Estimates, from a fitted model

# ML-estimated average volume per atom [Å³/atom]; ML-estimated highest optical phonon frequency [cm-1]
Rb₂La₃Se₆ 32.9 192
LaBiSe₂O₀.₅₉F₀.₄₁ 24.6 375
Nb2Tl3.96Pb0.04S11 25.6 474
BaBAu₃ 20.2 492
AuHoMg 22.1 232
Al₀.₆Ga₀.₄PO₄ 13.07 1221
TiW₂ 16.47 348
Lu3GaN 19.30 420
Sr2Ge2ZnSe6O 25.7 585
Ca₄BiIrO (I4mm) 23.4 368
Si₂SnPd 18.32 371
S₃F₄ (Pnma) 17.95 782
TlHgSi₃S₆ 23.7 628
Cu₃TeSe₃Br 23.4 226
Ca₀.₂Sr₀.₈Pd₅ 18.05 260
V₂Pb₂S₂O₁₁ 13.22 1223